Properties predicted by machine learning for materials that may not exist:

| formula | symmetry | method | remark | result |
|---|---|---|---|---|
| Tm4B6O15 | C2/c, no. 15 | ML-r²SCAN | - | high-frequency dielectric constant 3.41 |
| SrPd2As2 | I4/mmm, no. 139 | ML-r²SCAN | - | ρ(300 K) 30.8 micro-ohm cm |
| PbCd16Hf15O48 | R3, no. 146 | ML-r²SCAN | - | shear elastic modulus 69 GPa |
| germanium dioxide (110) (P42/mnm) on top of Si2CN4 (100) (Aea2) | - | ML-r²SCAN+rVV10 with HSE06 band edges | - | valence band offset of GeO2 with respect to Si2CN4 -1.39 eV |
| Au3TaO4 | C2/m | ML-r²SCAN+U and HSE06 | - | static relative permittivity 12.8 |
| largely disordered cadmium on amorphous hafnium oxide | - | ML-r²SCAN | a learned potential made the glass; this method failed a lab check | effective workfunction Φ_eff 3.93 eV |
| indium phosphide/In0.8125Al0.0625Ga0.125As0.25P0.75 interface, strained to GaSb (110) | - | ML-HSE06 with spin–orbit coupling | this method failed a lab check | valence band offset of InP with respect to In0.8125Al0.0625Ga0.125As0.25P0.75 -0.12 eV |
| PtCoO2 (01-12) (R-3m)/silicon carbide (110) (F-43m) interface | - | ML-r²SCAN+rVV10 with HSE06 band edges | this method failed a lab check | electron injection barrier 0.67 eV |